# Learned estimates of DFT results

We ran ML-r²SCAN+U on C6H12CaCoO12 in C2/c (remark: without LO-TO splitting) and found that its highest-frequency Γ mode without LO–TO splitting is 3517 cm-1. We ran ML-r²SCAN with HSE06 band edges on chromium on the aluminum site in hexagonal strontium aluminate in P63 (in the growth that favours it most) (remark: further charges may be stable) and found that its defect formation energy E^f for a mid-gap Fermi level is 1.1 eV. We ran ML-r²SCAN on Fe4Pd5Pt4 in I4/m and found that its plasma energy is 4.2 eV. When Zr7NbAl7Sb in Cm is calculated with ML-r²SCAN, the plasma energy is 2.2 eV.